ML estimates for known or invented materials.

ML-DFT-r2SCAN predicts that AcY5NiS5 (I4/m) has a log moment slope with log volume of 2.6.
ML-DFT-r2SCAN gives Zr3Ru2ScAl3 (P-62m) a log moment slope with log volume of 2.9.
ML-r²SCAN+U gives Sr4ScCrSb2O12 (Cc) a log moment slope with log volume of 0.1.
ML-r²SCAN+U gives MgFe2(SeO3)4 (P1) a log moment slope with log volume of 0.0.
ML-DFT-r2SCAN predicts that Sr3CoPd3Ru2 (P-4m2) has a log moment slope with log volume of 0.5.
ML-r²SCAN+U predicts that Ba6Mn5O15 (P1) has a log moment slope with log volume of 0.3.
ML-DFT-r2SCAN gives Na2Cr3TaS8 (R-3m) a log moment slope with log volume of 0.3.
ML-DFT-r2SCAN predicts that HfRh2Ni (P63/mmc) has a log moment slope with log volume of 5.0.
ML-DFT-r2SCAN predicts that V6Ga5Al (Immm) has a log moment slope with log volume of 2.2.
ML-DFT-r2SCAN gives Sr6LiFeO (Pmm2) a log moment slope with log volume of 0.2.
ML-DFT-r2SCAN predicts that Dy3Fe2Ge4 (C2/m) (remark: 4f moments left out) has a log moment slope with log volume of 0.9.
ML-DFT-r2SCAN gives Sc2CoPd (Fm-3m) a log moment slope with log volume of 1.2.
ML-r²SCAN+U predicts that ZnNiHfO4 (P4/mmm) has a log moment slope with log volume of 0.0.
ML-r²SCAN+U+rVV10 predicts that Tl2MoF6 (I4/mmm) has a log moment slope with log volume of 0.0.
ML-DFT-r2SCAN gives CoGaV3Te8 (R3m) a log moment slope with log volume of 0.8.
ML-r²SCAN+U gives Ti2Nb5V4CrO16 (C2/m) a log moment slope with log volume of 0.6.
ML-DFT-r2SCAN predicts that Ti2IrZn (P4/mmm) has a log moment slope with log volume of 2.3.
ML-DFT-r2SCAN gives LiCuF3 (P21/c) a log moment slope with log volume of 0.0.
ML-r²SCAN+U+rVV10 predicts that Cs2NaVBr6 (Fm-3m) has a log moment slope with log volume of 0.1.
ML-DFT-r2SCAN gives Mn2NiSb6 (P-31m) a log moment slope with log volume of 1.1.
ML-r²SCAN+U+rVV10 gives C10H18MnN4O10 (C2/m) a log moment slope with log volume of 0.0.
ML-DFT-r2SCAN gives V6AlAs (Pm-3) a log moment slope with log volume of 4.3.
ML-DFT-r2SCAN gives Nb4CrC4 (I4/m) a log moment slope with log volume of 2.1.
ML-r²SCAN+U gives NiSc2O4 (P4122) a log moment slope with log volume of 0.0.
ML-DFT-r2SCAN gives Ce2Ru7C3 (P6/mmm) a log moment slope with log volume of 7.4.
ML-DFT-r2SCAN predicts that Y4CuNiGe4 (P4/mnc) has a log moment slope with log volume of 0.6.
ML-DFT-r2SCAN gives FeNi6Au (P4/mmm) a log moment slope with log volume of 0.6.
ML-DFT-r2SCAN gives V10Mn (C2/m) a log moment slope with log volume of 10.4.
ML-r²SCAN+U+rVV10 gives MnNbH16C10O11 (P-1) a log moment slope with log volume of 0.0.
ML-DFT-r2SCAN predicts that La4Ni2GaAl (R-3m) has a log moment slope with log volume of 3.5.
ML-DFT-r2SCAN gives Sc2Co7Sb3 (P6/mmm) a log moment slope with log volume of 1.1.